ML estimates (not simulated directly)

We ran ML-r2SCAN+rVV10 with HSE06 band edges on a LaSeF(10-10) (P6<sub>3</sub>/mmc)/CaSc<sub>2</sub>O<sub>4</sub>(100) (Pnma) heterostructure and found that its valence band offset ΔE<sub>v</sub> (positive if lower in CaSc<sub>2</sub>O<sub>4</sub>) is 1.2 eV. When a CuBSe<sub>2</sub>(101) (I-42d)/Rb<sub>2</sub>P<sub>3</sub>(111) (Fmmm) heterostructure is calculated with ML-r2SCAN+rVV10 with HSE06 band edges, the valence band offset ΔE<sub>v</sub> (positive if lower in Rb<sub>2</sub>P<sub>3</sub>) is -0.5 eV. When a SnO<sub>2</sub>(100) (P4<sub>2</sub>/mnm)/MoSe<sub>2</sub>(0001) (P6<sub>3</sub>/mmc) heterostructure is calculated with ML-r2SCAN+rVV10 with HSE06 band edges, the valence band offset ΔE<sub>v</sub> (positive if lower in MoSe<sub>2</sub>) is -3.1 eV. When a NaYS<sub>2</sub>(10-14) (R-3m)/BaSrTi<sub>2</sub>O<sub>6</sub>(100) (I4mm) [perovskite (110)] heterostructure, lattice match 2 is calculated with ML-r2SCAN+rVV10 with HSE06 band edges, the valence band offset ΔE<sub>v</sub> (positive if lower in BaSrTi<sub>2</sub>O<sub>6</sub>) is 1.6 eV.